## MgAuGe4 (space group Cm)
ML-r2SCAN results
Pugh's ratio B/G: 2.92

## CaMgS2 (space group Cmcm)
ML-r2SCAN results
Pugh's ratio B/G: 1.84

## monoclinic Lu2MnO4 (space group P2_1/c)
ML-r2SCAN+U results
Pugh's ratio B/G: 2.43

## safflorite (CoAs2) (space group Pnnm)
ML-r2SCAN results
Pugh's ratio B/G: 1.41

## Ti2NbCu2Pt2W (space group R-3m)
ML-r2SCAN results
Pugh's ratio B/G: 2.98

## rhombohedral ZnIn3Mo4Ru8 (space group R3m)
ML-r2SCAN results
Pugh's ratio B/G: 2.45

## Ba3As4O13 (space group C2/c)
ML-r2SCAN results
Pugh's ratio B/G: 2.37

## trigonal InPb2 (space group P-3m1)
ML-r2SCAN results
Pugh's ratio B/G: 4.73

## trigonal Mg6Ti4In5Pt15 (space group P-3m1)
ML-r2SCAN results
Pugh's ratio B/G: 3.19

## trigonal LaMg11Al (space group P-3)
ML-r2SCAN results
Pugh's ratio B/G: 1.57

## orthorhombic La5Y5GaCu6Ag (space group Pmma)
ML-r2SCAN results
Pugh's ratio B/G: 2.71

## tetragonal CrRuAl6 (space group P4/mmm)
ML-r2SCAN results
Pugh's ratio B/G: 1.47

## LaNiRhSi2 (space group I-4m2)
ML-r2SCAN results
Pugh's ratio B/G: 2.10

## hexagonal ScSrZr2N (space group P6_3/mmc)
ML-r2SCAN results
Pugh's ratio B/G: 1.65

## BaSrCu4W2O12 (space group P-1)
ML-r2SCAN results
Pugh's ratio B/G: 2.08

## monoclinic La4CoIn (space group P2_1/m)
ML-r2SCAN results
Pugh's ratio B/G: 2.65

## tetragonal Ba3Ti2Co4Ni2SnBi3 (space group P4mm)
ML-r2SCAN+rVV10 results
Pugh's ratio B/G: 1.81

## tetragonal Zr9Se2 (space group I4_1/amd)
ML-r2SCAN results
Pugh's ratio B/G: 2.19

## monoclinic CuV2(PO4)3 (space group C2)
ML-r2SCAN+U results
Pugh's ratio B/G: 2.67

## Pr2Co2Zr (space group Immm)
ML-r2SCAN results
Pugh's ratio B/G: 3.18

## GaAlV4O8 (space group I-4m2)
ML-r2SCAN+U results
Pugh's ratio B/G: 2.49

## tetragonal TiN2 (space group P-4m2)
ML-r2SCAN results
Pugh's ratio B/G: 2.45

## rhombohedral Ba2Sr3La3SiB (space group R3m)
ML-r2SCAN results
Pugh's ratio B/G: 1.97

## Hf3Mn6NbSi2 (space group Immm)
ML-r2SCAN results
Pugh's ratio B/G: 1.37